# ML estimates for known or invented materials (not calculations)

At the ML-r²SCAN with HSE06 band edges level, a Sn antisite on the Dy site in hexagonal Dy$_{3}$CuSnS$_{7}$ (space group P6$_{3}$) (remark: further charges may be stable; 4f levels left out) shows a transition level above valence band (+1/0) of 0.58 eV.
At the ML-HSE level, As on S's site in GeS2 (space group P21/c) (remark: further charges may be stable) shows a transition level above valence band (+1/0) of 1.17 eV.
At the ML-HSE level, Cl on O's site in Li2SrGeO4 (space group I-42m) (remark: further charges may be stable) shows a transition level above valence band (+1/0) of 4.60 eV.
According to ML-r²SCAN with HSE06 band edges, C(Ga) in tetragonal ordered AgGa₀.₅Al₀.₅Se₂ (space group I4̄2m) (remark: further charges may be stable) has a transition level above valence band (+1/0) of 0.76 eV.
According to ML-r²SCAN with HSE06 band edges, U(La) in cubic lanthanum(III) oxide (La₂O₃) (space group Ia3̄) (remark: further charges may be stable) has a transition level above valence band (+1/0) of 3.73 eV.
At the ML-r²SCAN+rVV10 with HSE06 band edges level, F vacancy in C14H17F2NO4 (space group P-1) (remark: further charges may be stable) shows a transition level above valence band (+1/0) of 0.91 eV.
According to ML-r²SCAN with HSE06 band edges, F on O's site in Ho3SbO3 (space group C2/m) (remark: further charges may be stable; 4f levels left out) has a transition level above valence band (+1/0) of 0.46 eV.
According to ML-HSE, v(F) in tetragonal Ba₂SF₂ (space group I4/mmm) (remark: further charges may be stable) has a transition level above valence band (+1/0) of 2.82 eV.